Estimated by a model fitted to DFT

Pm-3m YbHg(100) on C2/m CoGe(100) by ML-predicted r²SCAN+rVV10 => work of separation 2.92 J/m²
zinc-blende ZnTe (111)A/hexagonal BaAgSb (0001) interface by ML-predicted r²SCAN+rVV10 => work of separation 0.35 J/m²
hexagonal Ru (0001)/hexagonal MoS$_2$ (0001) interface by ML-predicted r²SCAN+rVV10 (remark: this method failed a lab check: work of separation) => work of separation 1.71 J/m²
trigonal SiTe$_2$ (01-11)/monoclinic CuAl (10-1) interface by ML-predicted r²SCAN+rVV10 => work of separation 1.31 J/m²
monoclinic TaTe$_2$ (20-1)/fcc Ag (110) interface by ML-predicted r²SCAN+rVV10 => work of separation 1 J/m²
TiSi-terminated Ti$_5$Si$_3$ (0001)/W (110) interface by ML-predicted r²SCAN+rVV10 (remark: this method has passed no lab check, and failed one on pairs that react) => work of separation 4.67 J/m²
cubic ScPt (111)/bcc Ta (110) interface by ML-predicted r²SCAN+rVV10 => work of separation 3.62 J/m²
pyrite-type RuTe$_2$ (110)/marcasite-type OsSb$_2$ (110) interface by ML-predicted r²SCAN+rVV10 => work of separation 1.69 J/m²
I4/mmm WSi2(001) on Cmc21 Si2N2O(110) by ML-predicted r²SCAN+rVV10 (remark: this method failed a lab check: work of separation) => work of separation 2.15 J/m²
C-terminated Ti$_3$AlC (111)/Ca (111) interface by ML-predicted r²SCAN+rVV10 (remark: this method has passed no lab check, and failed one on pairs that react) => work of separation 2.59 J/m²
cubic InP (100)/tetragonal Ba$_2$CaWO$_6$ (110) interface by ML-predicted r²SCAN+rVV10 => work of separation 1.3 J/m²
I-4 Ni3P(101) on Pnma Ni3B(001) by ML-predicted r²SCAN+rVV10 => work of separation 4.11 J/m²
α-MoGe$_2$ (001)/rhombohedral KPrTe$_2$ (0001) interface by ML-predicted r²SCAN+rVV10 (remark: this method failed a lab check: work of separation) => work of separation 0.51 J/m²
cubic Fe$_4$N (110)/cubic ScSe (100) interface by ML-predicted r²SCAN+rVV10 => work of separation 1.99 J/m²
A15 Nb$_3$Au (110)/rhombohedral RbTbSe$_2$ (0001) interface by ML-predicted r²SCAN+rVV10 (remark: this method failed a lab check: work of separation) => work of separation 0.6 J/m²
tetragonal NbAs (001)/hexagonal NiSb (10-10) interface by ML-predicted r²SCAN+rVV10 => work of separation 2.66 J/m²
hexagonal MgB$_2$ (10-11)/tetragonal BaWO$_4$ (101) interface by ML-predicted r²SCAN+rVV10 (remark: this method failed a lab check: work of separation) => work of separation 0.56 J/m²
tetragonal Mo$_3$B$_2$ (201)/orthorhombic Cu$_2$GeTe$_3$ (010) interface by ML-predicted r²SCAN+rVV10 => work of separation 2.23 J/m²
I41/amd Mo2N(100) on P63/mmc ZrNi3(10-10) by ML-predicted r²SCAN+rVV10 => work of separation 3.9 J/m²
bcc K (100)/hexagonal Ru$_7$B$_3$ (0001) interface by ML-predicted r²SCAN+rVV10 => work of separation 1.48 J/m²
cubic MgSe (100)/orthorhombic Ba$_3$P$_4$ (110) interface by ML-predicted r²SCAN+rVV10 => work of separation 0.47 J/m²
cubic CoSi (100)/tetragonal Ba$_2$CaWO$_6$ (110) interface by ML-predicted r²SCAN+rVV10 (remark: this method failed a lab check: work of separation) => work of separation 1.76 J/m²
cubic ScAs (100)/tetragonal CuGaS$_2$ (110) interface by ML-predicted r²SCAN+rVV10 (remark: this method failed a lab check: work of separation) => work of separation 0.95 J/m²
Fm-3m PbS(100) on Pnnm In4Se3(010) by ML-predicted r²SCAN+rVV10 => work of separation 0.26 J/m²